Ca5Cr3O12Br in P63 / ML-r2SCAN+U / mean field temperature: 11.6 K